Estimated by a model fitted to DFT

crystal & theory & remark & ideal work of separation [J m-2] \\
\hline
Fm-3m Au(100) on P-4m2 AlInAs2(001) [zincblende (100)] & ML-r²SCAN+rVV10 & this method failed a lab check: work of separation & 1.48 \\
tetragonal MoSi₂(001)/orthorhombic YF₃(010) interface & ML-r²SCAN+rVV10 & this method failed a lab check: work of separation & 0.38 \\
film of Re(0001) on WO₃(1̄01) (monoclinic tungsten trioxide type) & ML-r²SCAN+rVV10 & this method failed a lab check: a work of adhesion's change between two substrates & 1.01 \\
cubic Co₂FeAl(110)/tetragonal LuPO₄(100) interface & ML-r²SCAN+rVV10 & this method failed a lab check: work of separation & 0.95 \\
trigonal Ta₂C(011̄1)/hexagonal La₁₀Si₈O₃(101̄0) interface & ML-r²SCAN+rVV10 & - & 2.47 \\
film of Ru(0001) on SiC(101̄0) (4H structure) & ML-r²SCAN+rVV10 & this method failed its lab check & 3.6 \\
tetragonal TaRu(101)/hexagonal Zr₂N₂S(0001) interface & ML-r²SCAN+rVV10 & this method failed a lab check: work of separation & 3.21 \\
cubic Pd₃Sn(100)/tetragonal Nb₃B₂(100) interface & ML-r²SCAN+rVV10 & - & 4.19 \\
Re(0001) on LaInO3(100) (orthorhombic perovskite structure) & ML-r²SCAN+rVV10 & this method failed a lab check: a work of adhesion's change between two substrates & 2.14 \\
cubic LaTe(100)/cubic TiN(100) interface & ML-r²SCAN+rVV10 & - & 0.97 \\
P6/mmm TaB2(10-11) on Fd-3m LaRu2(110) & ML-r²SCAN+rVV10 & - & 3.84 \\
cubic YAg(110)/monoclinic CuAl(112̄) interface & ML-r²SCAN+rVV10 & - & 2.65 \\
P63/mmc AlTi4N3(0001) on Pnma SnSe(100) & ML-r²SCAN+rVV10 & this method failed a lab check: work of separation & 2.76 \\
Ce(001) on NaTaO3(001) (orthorhombic perovskite structure) & ML-r²SCAN+rVV10 & this method failed a lab check: a work of adhesion's change between two substrates & 1.73 \\
cubic Au(111)/tetragonal Mo₅Ge₃(110) interface & ML-r²SCAN+rVV10 & - & 2.92 \\
cubic Nb(110)/tetragonal CrO₂(100) interface & ML-r²SCAN+rVV10 & - & 3.7 \\
tetragonal V₃S(100)/cubic Li₃Sb(100) interface & ML-r²SCAN+rVV10 & this method failed a lab check: work of separation & 1.95 \\
monoclinic TaSe₃(001)/tetragonal Mo₅Si₃(100) interface & ML-r²SCAN+rVV10 & - & 1.84 \\
rhombohedral BaGeF₆(112̄0)/trigonal MgI₂(0001) interface & ML-r²SCAN+rVV10 & - & 0.18 \\
cubic LaS(100)/tetragonal Sr₄As₂O(001) interface & ML-r²SCAN+rVV10 & this method failed a lab check: work of separation & 0.63 \\
tetragonal Cr₅B₃(101)/TiO₂(112) [I4₁/amd] interface & ML-r²SCAN+rVV10 & this method failed a lab check: work of separation & 2.36 \\
cubic Rh₂P(100)/orthorhombic Ca₂Si(001) interface & ML-r²SCAN+rVV10 & this method failed a lab check: work of separation & 3.42 \\
cubic Ca(100)/orthorhombic Ga(111) interface & ML-r²SCAN+rVV10 & - & 2.12 \\
P63/mmc Ho(0001) on P-3m1 SrZn2P2(0001) & ML-r²SCAN+rVV10 & this method failed a lab check: work of separation & 2.27 \\
P63mc GaN(11-20) on I41/amd TiO2(101) & ML-r²SCAN+rVV10 & - & 0.86 \\
cubic Pt(110)/tetragonal CsAgO(110) interface & ML-r²SCAN+rVV10 & this method failed a lab check: work of separation & 1.12 \\
TaN(101̄0) [P6̄m2]/hexagonal K₃As(101̄1) interface & ML-r²SCAN+rVV10 & this method failed a lab check: work of separation & 0.79 \\
P63/mmc Ru(0001) on R-3m CaCN2(11-20) & ML-r²SCAN+rVV10 & this method failed a lab check: work of separation & 1.07 \\
trigonal HfTe₂(0001)/cubic K₂Pt(111) interface & ML-r²SCAN+rVV10 & this method failed a lab check: work of separation & 0.41 \\
film of NiAl(110) on LiCl(110) (rock salt type) & ML-r²SCAN+rVV10 & this method failed a lab check: a work of adhesion's change between two substrates & 0.36 \\
hexagonal V₂GaC(0001)/hexagonal MoN(112̄0) interface & ML-r²SCAN+rVV10 & - & 5.15 \\
Pm-3m YZn(100) on Pm-3m Cu3Au(100) & ML-r²SCAN+rVV10 & - & 3.71 \\